compound & method & remark & mass per unit volume [g/cm³] \\
\hline
a-La$_{2}$O$_{3}$-Ta$_{2}$O$_{5}$-TiO$_{2}$ (molar ratio 35:27.6:37.4) & ML-r²SCAN+rVV10 & a learned potential made the glass & 6.51 \\
Co$_{63}$Mo$_{18}$B$_{11}$Ge$_{8}$ metallic glass & ML-r2SCAN & a learned potential made the glass & 8.95 \\
a-Ta$_{2}$O$_{5}$-Al$_{2}$O$_{3}$-Y$_{2}$O$_{3}$ (molar ratio 65:27:8) & ML-r²SCAN+rVV10 & a learned potential made the glass & 6.61 \\
a-HfO$_{2}$-ZrO$_{2}$-In$_{2}$O$_{3}$ (molar ratio 53.7:32:14.3) & ML-r²SCAN+rVV10 & a learned potential made the glass & 7.72 \\